Formula; Method; Remark; Threshold-voltage change (ΔV_TH) [V]
a-SiO2/a-HfO2 heterostructure with a ternary oxide interlayer of 50 cation% Ge and 50 cation% Zr; ML-r2SCAN meta-GGA; "a learned potential made the glass; this method failed a lab check; the HfO2 is largely crystalline"; -0.083
a-SiO2/(Ba,Yb)O_x/a-HfO2 (interlayer with Ba:Yb = 50:50 and 3.6×10¹⁴ cations cm⁻²); ML-r2SCAN meta-GGA; "a learned potential made the glass; this method failed a lab check; the HfO2 is largely crystalline"; -0.917
a-SiO2/a-HfO2 heterostructure with a ternary oxide interlayer of 75 cation% Pb and 25 cation% Ba; ML-r2SCAN meta-GGA; "a learned potential made the glass; this method failed a lab check; the HfO2 is largely crystalline"; -1.106
a-SiO2/a-HfO2 heterostructure with a ternary oxide interlayer of 75 cation% Ti and 25 cation% B; ML-r2SCAN meta-GGA; "a learned potential made the glass; this method failed a lab check; the HfO2 is largely crystalline"; -0.097